formula, space group, theory, elastic constant C33 [GPa]
Ag5 Au1 La6, "Cmmm, no. 65", ML-r²SCAN, 77
Au1 Pt2 Si4, "R-3m, no. 166", ML-r²SCAN, 289
Ba7 Br2 Cl2 F24 Sr7, "C2/c, no. 15", ML-r²SCAN, 87
As1 Mo2 Pt1 Sr1, "Imm2, no. 44", ML-r²SCAN, 195